Estimates for ideal, clean interfaces

Calculations on ErMg(100) [Pm-3m] on an InAs(100) [F-43m] substrate with ML-estimated r2SCAN+rVV10 (remark: this method failed a lab check: work of separation) yield a work of separation of 2.8 J/m².
With ML-estimated r2SCAN+rVV10, we obtain for Ti2InN(0001) [P6_3/mmc] on a RbErO2(10-14) [R-3m] substrate (remark: this method failed a lab check: work of separation) a work of separation of 1.5 J/m².